compound & theory & remark & electron barrier height [eV] \\
\hline
AuIn₂(111) contact to monolayer BiOBr & ML-r2SCAN+rVV10 with HSE06 band edges & this method failed a lab check & -0.41 \\
Ti(101̄1) contact to monolayer α-In₂Se₃ (octahedral In down) & ML-r2SCAN+rVV10 with HSE06 band edges & this method failed a lab check & 0.14 \\
CoSi₂(110) contact to monolayer BiOCl & ML-r2SCAN+rVV10 with HSE06 band edges & this method failed a lab check & -0.02 \\
Ir(100) contact to monolayer MoSe₂ & ML-r2SCAN+rVV10 with HSE06 band edges & this method failed a lab check & 0.93 \\
ZrN(100) contact to monolayer arsenene & ML-r2SCAN+rVV10 with HSE06 band edges & this method failed a lab check & 0.31 \\
Zn(101̄0) contact to monolayer BiOCl & ML-r2SCAN+rVV10 with HSE06 band edges & this method failed a lab check & -0.22 \\
Ru(0001) contact to monolayer α-In₂Se₃ (tetrahedral In down) & ML-r2SCAN+rVV10 with HSE06 band edges & this method failed a lab check & 0.15 \\
monolayer PtS2 on Mo(111) & ML-r2SCAN+rVV10 with HSE06 band edges & this method failed a lab check & 1.74 \\
graphite contact to monolayer ZrS₃ & ML-r2SCAN+rVV10 with HSE06 band edges & this method failed a lab check & 0.16 \\
monolayer α-In2Se3 (tetrahedral In down) on NiAl(110) & ML-r2SCAN+rVV10 with HSE06 band edges & this method failed a lab check & 0.56 \\
NiTe₂ contact to monolayer α-In₂Se₃ (octahedral In down) & ML-r2SCAN+rVV10 with HSE06 band edges & this method failed a lab check & -0.33 \\
Pd(110) contact to monolayer SnSe₂ & ML-r2SCAN+rVV10 with HSE06 band edges & this method failed a lab check & 0.18 \\